| Formula | Space group | Theory | Remark | Result |
|---|---|---|---|---|
| Ti₂AgAu₂Ga₂ | C2/m | ML-r2SCAN meta-GGA | - | theoretical density 10.5 g/cm^3 |
| Ru (0001) on a Li₂SiO₃ (100) substrate | - | ML-r²SCAN+rVV10 | this method failed a lab check | W_ad (capped at 2γ_metal) 0.64 J m-2 |
| Pt₃AuCd₂ | P4/mmm | ML-r2SCAN meta-GGA | - | small-sphere absorption in water over the 700–1350 nm range 5.70 μm²/μm³ |
| C₂₁H₂₄O₁₁ | P1 | ML-r²SCAN+rVV10 | - | theoretical density 1.48 g/cm^3 |
| Sc₄Rh₃Si | Pmm2 | ML-r2SCAN meta-GGA | - | resistivity scaling figure of merit ρλ for the best axis 14.0 ×10⁻¹⁶ Ω m² |
| BiAlTeI₄ | I4̄ | ML-r²SCAN with spin–orbit coupling | - | r2SCAN band gap with spin-orbit coupling 1.25 eV |
| Sc₃Zn₃Al₈ | P4/mmm | ML-r2SCAN meta-GGA | - | Fermi-level density of states 0.338 per eV per atom |
| Mg6In5Bi | Immm | ML-r2SCAN meta-GGA | - | reflectivity at the dip 73.6 % |